Surrogate-model predictions

Compound  Method  Remark  Result
film of orthorhombic CoB(110) on orthorhombic PtGeSe(010)  surrogate r2SCAN+rVV10  this method failed a lab check: work of separation  work of interfacial separation 2 J/m2
Cd(0001) on BaO(110) (rock salt structure)  surrogate r2SCAN+rVV10  this method failed a lab check: a work of adhesion's change between two substrates  work of separation (WoS) 0.9 J/m2